Estimates for ideal, clean interfaces

At the surrogate r²SCAN+rVV10 level, the tetragonal InBi(001)/orthorhombic V₂C(110) interface shows a work of interfacial separation of 2.91 J m-2.
At the surrogate r²SCAN+rVV10 level, the γ′-Cu₃Al(001)/tetragonal TiAl(001) interface shows a work of interfacial separation of 3.83 J m-2.
According to surrogate r²SCAN+rVV10, Cmcm YGe3(010) on P-3m1 SiTe2(10-10) has a work of interfacial separation of 2.01 J m-2.
At the surrogate r²SCAN+rVV10 level, I4/mcm SrS2(001) on P4/nmm NaMgAs(001) shows a work of interfacial separation of 0.42 J m-2.
According to surrogate r²SCAN+rVV10, the rhombohedral Ni₃S₂(21-31)/cubic MgAu(111) interface has a work of interfacial separation of 1.44 J m-2.
According to surrogate r²SCAN+rVV10, the L12 NbRh₃(111)/hexagonal LaGa₂(0001) interface has a work of interfacial separation of 3.76 J m-2.
At the surrogate r²SCAN+rVV10 level, the cubic GaP(110)/γ-Bi₂MoO₆(120) interface shows a work of interfacial separation of 0.98 J m-2.
According to surrogate r²SCAN+rVV10, the monoclinic Ni₃Sn₄(100)/rhombohedral CaSnF₆(01-12) interface (remark: this method failed a lab check: work of separation) has a work of interfacial separation of 0.78 J m-2.
At the surrogate r²SCAN+rVV10 level, the α-Th(100)/orthorhombic PtGe₂(110) interface shows a work of interfacial separation of 2.84 J m-2.
According to surrogate r²SCAN+rVV10, the monoclinic NbAs₂(001)/orthorhombic FeSe₂(010) interface (remark: this method failed a lab check: work of separation) has a work of interfacial separation of 2.17 J m-2.
According to surrogate r²SCAN+rVV10, the bcc Mo(110)/hexagonal ZnS(0001)A interface (remark: this method failed a lab check: work of separation) has a work of interfacial separation of 1.92 J m-2.
At the surrogate r²SCAN+rVV10 level, the orthorhombic PtO₂(010)/cubic RbI(110) interface shows a work of interfacial separation of 0.4 J m-2.
At the surrogate r²SCAN+rVV10 level, the cubic Laves phase YPt₂(100)/L12 Ni₃Si(100) interface shows a work of interfacial separation of 3.71 J m-2.
At the surrogate r²SCAN+rVV10 level, the tetragonal W₂B(001)/hexagonal Tb(10-10) interface shows a work of interfacial separation of 4.08 J m-2.
At the surrogate r²SCAN+rVV10 level, the orthorhombic Fe₃Al₂Si₄(010)/hexagonal Hf(10-11) interface shows a work of interfacial separation of 3.97 J m-2.
At the surrogate r²SCAN+rVV10 level, the orthorhombic Mo₂C(010)/trigonal CaSb₂O₆(10-11) interface (remark: this method failed a lab check: work of separation) shows a work of interfacial separation of 3.05 J m-2.